Machine-learning estimates, not calculations

[ML-estimated HSE06] anatase TiO2, Sn on Ti's site next to Te on O's site: binding energy of the neutral pair = 0.07 eV
[ML-HSE06] cubic Y2O3 (Ia-3), complex of silver at an yttrium site and substitutional hafnium on the yttrium sublattice: binding energy when E_F lies at mid-gap = 0.7 eV
[estimated HSE06] fluorite CaF2, Ge-on-Ca substitution and one P atom in place of a host Ca atom on neighbouring sites: binding energy associated with Ge_Ca(0) + P_Ca(+1) → Ge_Ca–P_Ca(+1) = 1.37 eV
[ML-predicted HSE06] zinc-blende ZnS, single Li interstitial in the first coordination shell of Ag substituting for Zn: binding energy in the neutral charge state = 3.48 eV
[ML-estimated HSE06] wurtzite GaN (P63mc), nearest-neighbour pair of Hf occupying one Ga site and one O atom in place of a host N atom: complex binding energy, Hf_Ga(+1) + O_N(+1) + 2 e⁻ → Hf_Ga–O_N(0) = -0.25 eV
[ML-estimated HSE06] rhombohedral perovskite LaAlO3, nearest-neighbour pair of the C-on-Al substitution and one I atom in place of a host O atom: defect-pair binding energy for C_Al(-1) + I_O(+1) → C_Al–I_O(0) = 1.63 eV
[estimated HSE06] rutile GeO2 (P42/mnm), nearest-neighbor pair of titanium in place of one germanium atom and silicon replacing a germanium atom: binding energy for Si_Ge(0) + Ti_Ge(0) → Si_Ge–Ti_Ge(0) = 0.03 eV
[estimated HSE06] zinc-blende GaSb (F-43m), single N atom replacing Sb adjacent to the N-on-Sb substitution: binding energy (attraction positive) for N_Sb(0) + N_Sb(0) + 2 e⁻ → N_Sb–N_Sb(-2) = -0.16 eV
[ML-estimated HSE06] ZB GaAs, nearest-neighbour configuration of substitutional Sc on the Ga site and the Li_i defect: pair binding energy (Sc_Ga(0) + Li_i(+1) → Sc_Ga–Li_i(+1)) = 0.07 eV
[ML-HSE06] zircon, ZrSiO4, nearest-neighbour configuration of an extra N atom between lattice sites and substitutional Ga on the Si site: binding energy with pair and constituents neutral = 2.59 eV
[ML-HSE06] alpha-Al2O3 (R-3c), Ni_Al-Te_O complex: binding energy associated with Ni_Al(+1) + Te_O(+2) → Ni_Al–Te_O(+3) = 2.17 eV
[ML-predicted HSE06] HfZrO4 (Pc), Lu_Hf-Mg_Zr complex, an ordered alloy: E_B (neutral) = 1.07 eV